NH4CuPO4·H2O (P21/c); ML-HSE06 hybrid DFT; estimated Eg 4.20 eV
amorphous Zr61Sr39 oxynitride with 20% N; ML-r2SCAN with HSE06's shift (remark: a learned potential made the glass; this method failed a lab check); estimated Tauc band gap 3.70 eV
Cs5F4Cl (Immm, orthorhombic); ML-r2SCAN+rVV10; average electron effective mass 0.46 m_e
AlGaN2 (000-1)/TiCr2 interface; ML-r2SCAN with HSE06 band edges (remark: this method failed a lab check); electron Schottky barrier 1.30 eV
Al0.4375Ga0.5625As0.625P0.375/GaP0.8125As0.1875 interface grown on GaAs(110); ML-HSE06+SOC (remark: this method failed a lab check); conduction-band offset (GaAs0.1875P0.8125 minus Al0.4375Ga0.5625As0.625P0.375) -0.12 eV
Sr9TiAl3Bi2Au (P4/mmm, tetragonal); ML-r2SCAN+rVV10; incompressibility 31.4 GPa
amorphous SiAlTaOxNy (Si:Al:Ta = 74:13:13, O:N = 75:25); ML-r2SCAN+rVV10 (remark: a learned potential made the glass); modulus of elasticity 108 GPa
Li2AlF6 (P2_1/c, monoclinic), (001) surface; ML-r2SCAN meta-GGA; E_surf 0.38 J m⁻²
GaZr2SiTe2 (P-4m2, tetragonal), (112) surface; ML-r2SCAN meta-GGA; E_surf 0.88 J m⁻²
amorphous Ti0.77Sr0.23O1.77; ML-r2SCAN+rVV10 (remark: a learned potential made the glass); mass density 4.07 g/cm3
CaCO3 (10−14) (calcite type)/In (101) interface; ML-r2SCAN+rVV10 with HSE06 band edges; electron Schottky barrier 3.27 eV
BaYCuSe3 (Cmcm, orthorhombic), substitutional potassium impurity at the barium site (K_Ba); ML-r2SCAN+rVV10 with HSE06 band edges (remark: further charges may be stable); (+/0) level relative to the valence band maximum 0.01 eV
amorphous Si36Al34Y30 oxide; an ML model of a learned potential; mass density 3.42 g/cm3
iron sesquisulfide (R-3c, rhombohedral), sulfur hopping between interstitial positions, path: the easiest; ML-r2SCAN+U on a learned potential's paths; migration barrier Em 0.59 eV
Mg5Au2 (C2/c, monoclinic); ML-r2SCAN meta-GGA; resistivity ρ at 300 K 10.9 μΩ·cm
Nb2GaC (0001)/BeSe (110) interface; ML-r2SCAN+rVV10 (remark: this method failed a lab check); ideal work of separation 2.09 J m⁻²
Rh3Ge (Cmmm, orthorhombic); ML-r2SCAN meta-GGA; estimated Eg 0.00 eV
Ge/Al0.4375In0.5625As interface grown on InP(001); ML-HSE06+SOC (remark: this method failed a lab check); conduction-band offset (In0.5625Al0.4375As minus Ge) 0.27 eV
Rh4Cu5O10 (P2/m, monoclinic); ML-r2SCAN meta-GGA; E_form -0.80 eV per atom
Ga0.4375In0.5625As/GaP0.0625As0.9375 interface grown on InP(001); ML-HSE06+SOC (remark: this method failed a lab check); conduction-band offset (GaAs0.9375P0.0625 minus In0.5625Ga0.4375As) 0.26 eV
AlGaSb2 (001)/PtTe2 interface; ML-r2SCAN with HSE06 band edges (remark: this method failed a lab check); electron Schottky barrier 0.66 eV
Sr2FeS3F (P4/nmm, tetragonal), Fe_Sr + Sr_Fe antisite pair, charge: 0; ML-r2SCAN+U; E_f (close antisite pair) 3.99 eV
NaTaO3/KTaO3 interface grown on NaTa0.5Sb0.5O3(001); an ML model of a dielectric-dependent hybrid+SOC (remark: this method failed a lab check); conduction-band offset (KTaO3 minus NaTaO3) -0.51 eV
MnPt (110)/SiB3 (100) interface; ML-r2SCAN+rVV10 (remark: this method failed a lab check); ideal work of separation 3.45 J m⁻²